Values estimated by a neural network for materials that may not exist (not first-principles results)

When a neutral oxygen monovacancy (V_O) in Sr23PbHf4O32 [Cmmm] (O-rich) is calculated with ML-r²SCAN, the formation energy is 6.04 eV.
We ran ML-r²SCAN on a neutral Zn vacancy in ZnPd5Sb2 [Immm] (Zn-rich) and found that its formation energy is 1.23 eV.
When a neutral Se vacancy in Ge3TeSe6 [R-3] (Se-rich) is calculated with ML-r2SCAN+U, the formation energy is 0.93 eV.
When a neutral zinc monovacancy (V_Zn) in PrPt2Zn4 [P4_2/mnm] (Zn-rich) is calculated with ML-r²SCAN, the formation energy is 1.27 eV.
We ran ML-r²SCAN on a neutral selenium monovacancy (V_Se) in Mg12Cd4Se15 [I-43m] (Se-rich) and found that its formation energy is 3.53 eV.
We ran ML-r2SCAN+rVV10 on a neutral tellurium monovacancy (V_Te) in Mg3In3Te2As3Se [P-1] (Te-rich) and found that its formation energy is 2.65 eV.
When a neutral titanium monovacancy (V_Ti) in Ti6Sb2P [P-62m] (Ti-rich) is calculated with ML-r2SCAN+rVV10, the formation energy is 1.57 eV.
We ran ML-r²SCAN on a neutral rhodium monovacancy (V_Rh) in GaRhS3 [Pnma] (Rh-rich) and found that its formation energy is 4.24 eV.